Formula & Space group & System & Method & Remark & Result \\
\hline
Pb5SeS4 & C2/m & - & ML-r2SCAN+rVV10 & - & ΔH_f -0.66 eV/atom \\
TiZn2Ge2 & Cmcm & (112) surface & ML-r2SCAN & - & γ_surf 1.02 J/m² \\
orthorhombic CdNa2TeS & No. 46 & N replacing Te & an ML model of the study of a defect (r2SCAN+rVV10, against HSE06's band edges, with one trapped carrier's self-interaction removed) & further charges may be stable & mid-gap defect formation energy in the most favourable chemical-potential limit 3.46 eV \\
P3O6(AsO4) & P-4m2 & (001) surface, from the bulk band edges & ML-HSE06 & - & VBM depth below vacuum 10.03 eV \\
tetragonal NiLa2Ge3Sb4 & No. 115 & - & ML-HSE06 & - & predicted band gap 0.00 eV \\
tetragonal Ru2LaSrSi2 & No. 99 & - & ML-r2SCAN & - & ΔH_f -0.73 eV/atom \\
a-HfO2 with a crystalline Ni3WN4 overlayer & - & - & ML-r2SCAN & a learned potential made the glass; this method failed a lab check & Φ_m,eff 4.30 eV \\
orthorhombic RuGaCoCsO6 & No. 20 & - & ML-HSE06 & - & predicted band gap 2.38 eV \\